Learned estimates of DFT results for known or invented materials

Task: estimate the ML-r2SCAN meta-GGA result for a neutral magnesium vacancy (VMg) in Y6Mg2PtRhAu3 (space group P-6m2) (μ_Mg at the Mg-rich limit).
Answer: E_form 1.45 eV

Q: What does ML-r2SCAN meta-GGA give for a neutral nickel vacancy (VNi) in NiZnSn (space group F-43m) (μ_Ni at the Ni-rich limit)?
A: The E_form is 0.73 eV.

Task: estimate the ML-r2SCAN meta-GGA result for a neutral Ag vacancy in LaAgIn (space group P-62m) (Ag-rich).
Answer: E_form 0.94 eV

Task: estimate the ML-r2SCAN meta-GGA result for a neutral nitrogen vacancy (VN) in Sc20Zr7N26 (space group R3m) (μ_N at the N-rich limit).
Answer: E_form 3.80 eV

Task: estimate the ML-r2SCAN+rVV10 result for a neutral Te vacancy in KLiSn2Te3 (space group Pmn21) (Te-rich).
Answer: E_form 2.12 eV

Q: What does ML-r2SCAN meta-GGA give for a neutral carbon vacancy (VC) in Y5Ge3C (space group P6_3/mcm) (μ_C at the C-rich limit)?
A: The E_form is 0.17 eV.

Q: What does ML-r2SCAN meta-GGA give for a neutral Fe vacancy in FePdO2 (space group R-3m) (Fe-rich)?
A: The E_form is 3.59 eV.

Q: What does ML-r2SCAN+rVV10 give for a neutral silver vacancy (VAg) in Cs6Ag3Nb2SbTe12 (space group Fddd) (μ_Ag at the Ag-rich limit)?
A: The E_form is 1.11 eV.

Task: estimate the ML-r2SCAN meta-GGA result for a neutral zinc vacancy (VZn) in La2ZnIn9 (space group P4/mmm) (μ_Zn at the Zn-rich limit).
Answer: E_form 0.09 eV

Task: estimate the ML-r2SCAN meta-GGA result for a neutral iridium vacancy (VIr) in Y2Ir3GaSi4 (space group P-4m2) (μ_Ir at the Ir-rich limit).
Answer: E_form 2.03 eV

Task: estimate the ML-r2SCAN meta-GGA result for a neutral Zr vacancy in ZrTi (space group Pmmn) (Zr-rich).
Answer: E_form 2.58 eV

Task: estimate the ML-r2SCAN meta-GGA result for a neutral phosphorus vacancy (VP) in Ga2AlP2 (space group Cmmm) (μ_P at the P-rich limit).
Answer: E_form 2.39 eV

Q: What does ML-r2SCAN meta-GGA give for a neutral palladium vacancy (VPd) in Pd6Ga5 (space group P2_1/m) (μ_Pd at the Pd-rich limit)?
A: The E_form is 1.26 eV.

Q: What does ML-HSE06 hybrid DFT give for a neutral Se vacancy in Sc2SiSe (space group P-3m1) (Se-rich)?
A: The E_form is 4.27 eV.

Q: What does ML-r2SCAN meta-GGA give for a neutral magnesium vacancy (VMg) in MgMnNi2C (space group P4/mmm) (μ_Mg at the Mg-rich limit)?
A: The E_form is 2.10 eV.

Task: estimate the ML-r2SCAN meta-GGA result for a neutral aluminum vacancy (VAl) in ZrAl2 (space group Cmcm) (μ_Al at the Al-rich limit).
Answer: E_form 2.17 eV